Estimates, from a fitted model

For each compound: ML-estimated thermal conductivity [W/(cm K)]; ML-estimated bulk modulus K [gigapascals]; ML-estimated Young's modulus [GPa]
CrGeO₃, 0.08 131 181
TiTl2Si3O9, 0.017 86 119
CeCo₄P₁₂, 0.13 146 272
FeBrO, 0.069 32.6 47.4
Li₀.₈₆Ag₀.₁₄AlSe₂, 0.019 39.9 48.6
LiCl₀.₉₇I₀.₀₃O₄, 0.019 22.8 31.2
Mg₂Ge₀.₀₄Si₀.₉₆, 0.056 55 108
NbCoSi₀.₀₃Sn₀.₉₇, 0.09 151 214
Cr₁₅Se₁₉, 0.018 60 82
Cu₃SiP₇, 0.039 92 139
CsLaTi₂O₆, 0.018 103 167
Nd₂GaTeSe₄, 0.009 57 69
Yb₀.₀₁₉Y₀.₀₀₁MgSiN₂O₀.₀₃, 0.19 181 268
KDy(WS4)2, 0.015 28.9 32.1
K3YbGe2O7, 0.027 68 86
FeMoF₆, 0.025 16.8 43.7
Ag₁₂Sb₄O₁₃, 0.0068 46.4 32.1
VGaO4, 0.039 111 144
ZrIrSb₀.₇₅Bi₀.₂₅, 0.064 156 185
Rb₄PdCl₆, 0.0073 15.7 19.9
Pd₃Br₂, 0.059 62 49.2
Rb3Pb4Cl11, 0.0044 19.0 22.7
NbSb₃, 0.074 93 148
Ru₀.₉₄Rh₀.₀₆S₁.₉₇, 0.16 189 303